Estimates, from a fitted model

Columns: ML-estimated energy gap [eV]; ML-estimated bulk modulus B [GPa]; ML-estimated enthalpy of formation ΔH_f [eV/atom]
Hg0.65Sr0.35Se, 1.62 39.8 -0.94
RbTiVS5, 0.78 26.3 -1.27
RbInTe2O6, 3.93 38.1 -1.51
Ga1.8Ag0.2Se2.65, 2.04 41.8 -0.73
NaCdPSe3, 2.28 28.3 -0.62
Na2LiPO4, 6.75 55 -2.58
PrSmTe3Mo6S8, 0.47 81 -1.06
Sr8ScFe4SbO16, 2.06 114 -2.69
BaTiS2.75O0.25, 0.51 62 -2.02
K1.85Rb0.15Hg3Sn2S8, 2.45 22.3 -0.65
Ga2S2.7Se0.3, 2.95 45.2 -0.98
CrV4S8, 0.26 85 -1.09
Zn0.96Mn0.04OP0.02, 3.35 141 -1.81
LiBiSe2, 0.21 40.4 -0.73
AuSeCl0.96F0.04O3, 2.53 22.6 -0.47
Rb2CuI2Br2, 1.53 13.8 -1.27